# A fitted model's guesses for known or invented materials (not first-principles results)

We ran ML-r2SCAN+rVV10 on ML PdSe2 on a Ru(10-11) electrode and found that its ideal work of separation (unrelaxed) is 4.43 J/m².

When ML α-In2Se3 (tetrahedral In down) on a HfTe2 electrode is calculated with ML-r2SCAN+rVV10, the ideal work of separation (unrelaxed) is 0.26 J/m².

When ML WSSe (Se side down) on an Al(110) electrode is calculated with ML-r2SCAN+rVV10, the ideal work of separation (unrelaxed) is 0.48 J/m².

We ran ML-r2SCAN+rVV10 on monolayer BiOI on Pt(100) and found that its ideal work of separation (unrelaxed) is 0.97 J/m².

When monolayer TiS3 on Ir(110) is calculated with ML-r2SCAN+rVV10, the ideal work of separation (unrelaxed) is 3.06 J/m².

We ran ML-r2SCAN+rVV10 on ML PtSe2 on a TiN(100) electrode and found that its ideal work of separation (unrelaxed) is 1.02 J/m².

When monolayer SnS on Ti3C2Cl2 is calculated with ML-r2SCAN+rVV10, the ideal work of separation (unrelaxed) is 0.25 J/m².

When ML Bi2Te3 on a Pb(111) electrode is calculated with ML-r2SCAN+rVV10, the ideal work of separation (unrelaxed) is 0.43 J/m².

We ran ML-r2SCAN+rVV10 on ML WS2 on a Tl(10-10) electrode and found that its ideal work of separation (unrelaxed) is 0.40 J/m².

We ran ML-r2SCAN+rVV10 on ML SnSe on a Re(0001) electrode and found that its ideal work of separation (unrelaxed) is 2.65 J/m².

When ML GaS on a NbC(100) electrode is calculated with ML-r2SCAN+rVV10, the ideal work of separation (unrelaxed) is 0.63 J/m².

We ran ML-r2SCAN+rVV10 on ML InSe on a Zn(0001) electrode and found that its ideal work of separation (unrelaxed) is 0.35 J/m².